Estimates for ideal, clean interfaces

## tin dioxide (101) (rutile type)/nickel monoaluminide (110) interface
estimated r2SCAN+rVV10 results
remark: this method failed a lab check: a work of adhesion's change between two substrates
W_sep: 2.46 J/m2

## cubic scandium monoselenide (100) on top of cubic VIr3(111)
estimated r2SCAN+rVV10 results
W_sep: 2.56 J/m2

## Fm-3m K2SiF6(110) on Pm-3m TlBr(110)
estimated r2SCAN+rVV10 results
W_sep: 0.35 J/m2

## hexagonal magnesium(10-10) on top of rhombohedral bismuth selenide (0001)
estimated r2SCAN+rVV10 results
remark: this method failed a lab check: work of separation
W_sep: 1.1 J/m2

## hexagonal titanium(0001) on top of tetragonal Y2BiO2(103)
estimated r2SCAN+rVV10 results
W_sep: 2.59 J/m2

## hexagonal Mn5Ge3(10-10) on top of orthorhombic CaTi2O4(001)
estimated r2SCAN+rVV10 results
W_sep: 1.56 J/m2

## cubic PrHg(100) on top of hexagonal zinc oxide (11-20)
estimated r2SCAN+rVV10 results
remark: this method failed a lab check: work of separation
W_sep: 2.86 J/m2

## monoclinic HgCdO2(100) on top of cubic boron nitride (110)
estimated r2SCAN+rVV10 results
W_sep: 1.51 J/m2

## R-3c AlF3(10-14) on F-43m InAs(110)
estimated r2SCAN+rVV10 results
W_sep: 0.54 J/m2

## monoclinic Pt3Si(11-1) on top of orthorhombic lead bromide (001)
estimated r2SCAN+rVV10 results
remark: this method failed a lab check: work of separation
W_sep: 0.72 J/m2

## cubic indium monotelluride (100) on top of cubic LaMg3(100)
estimated r2SCAN+rVV10 results
W_sep: 1.61 J/m2

## P63mc MoN(10-11) on P-6m2 MoC(10-11)
estimated r2SCAN+rVV10 results
W_sep: 5.65 J/m2

## cubic Pd3Sn(111) on top of tetragonal molybdenum dioxide (101)
estimated r2SCAN+rVV10 results
W_sep: 1.9 J/m2

## hexagonal ytterbium disilicide (10-11) on top of tetragonal Sr4As2O(101)
estimated r2SCAN+rVV10 results
remark: this method failed a lab check: work of separation
W_sep: 0.9 J/m2

## cubic lithium(100) on top of orthorhombic lanthanum borate (101)
estimated r2SCAN+rVV10 results
remark: this method failed a lab check: work of separation
W_sep: 0.99 J/m2

## tetragonal rubidium azide (001) on top of cubic cobalt(II) oxide (100)
estimated r2SCAN+rVV10 results
W_sep: 0.6 J/m2

## divanadium carbide (111) (ζ-Fe2N type)/lead(001) interface
estimated r2SCAN+rVV10 results
remark: this method has passed no lab check, and failed one on pairs that react
W_sep: 1.97 J/m2

## cubic niobium-germanium(100) on top of cubic neodymium monotelluride (100)
estimated r2SCAN+rVV10 results
W_sep: 1.87 J/m2

## cubic nickel monoaluminide (110) on top of orthorhombic NdRhO3(001)
estimated r2SCAN+rVV10 results
remark: this method failed a lab check: work of separation
W_sep: 2.78 J/m2

## cubic thallium bromide (110) on top of cubic rubidium hexachloroplatinate (110)
estimated r2SCAN+rVV10 results
W_sep: 0.21 J/m2

## trigonal AgScSe2(10-10) on top of cubic sodium chloride (100)
estimated r2SCAN+rVV10 results
W_sep: 0.38 J/m2

## cubic ZrRu(100) on top of trigonal Rb2PtC2(10-10)
estimated r2SCAN+rVV10 results
remark: this method failed a lab check: work of separation
W_sep: 0.59 J/m2

## cubic scandium monosulfide (100) on top of orthorhombic silicon diselenide (110)
estimated r2SCAN+rVV10 results
remark: this method failed a lab check: work of separation
W_sep: 0.31 J/m2

## cubic rubidium hexachloroplatinate (111) on top of hexagonal Al5C3N(0001)
estimated r2SCAN+rVV10 results
W_sep: 0.59 J/m2